Estimates for ideal, clean interfaces

Task: estimate the ML-r²SCAN+rVV10 result for R-3c AlF3(11-20) with a P-43m Cu3TaSe4(110) overlayer.
Answer: work of interfacial separation 0.4 J/m2

Task: estimate the ML-r²SCAN+rVV10 result for P63/mmc Ta2AlC(0001) with an I4/mcm V5Si3(101) overlayer.
Answer: work of interfacial separation 5 J/m2

Task: estimate the ML-r²SCAN+rVV10 result for I41/amd YSi2(001) with a P4132 Ta3Al2C(110) overlayer.
Answer: work of interfacial separation 3.3 J/m2

Task: estimate the ML-r²SCAN+rVV10 result for Im-3m W(100) on P63/mmc Nb2AlC(0001).
Answer: work of interfacial separation 5.4 J/m2

Q: What does ML-r²SCAN+rVV10 give for Cmcm NiB(110) with an Im-3m Cs(100) overlayer?
A: The work of interfacial separation is 1 J/m2.

Task: estimate the ML-r²SCAN+rVV10 result for Os(0001) on BaWO4(101) (scheelite structure) (remark: this method failed a lab check: a work of adhesion's change between two substrates).
Answer: work of separation (WoS) 0.6 J/m2

Task: estimate the ML-r²SCAN+rVV10 result for Fd-3m Si(110) with an I-42d CuGaS2(101) overlayer.
Answer: work of interfacial separation 1.5 J/m2

Task: estimate the ML-r²SCAN+rVV10 result for F-43m GaAs(111)B with a Fm-3m Al(110) overlayer (remark: this method failed a lab check: work of separation).
Answer: work of interfacial separation 1.6 J/m2